At the ML-DFT-r2SCAN level, LiCu2SbO4 [C2/c] shows a mean linear thermal expansion at 300 K of 8.8 ppm/K.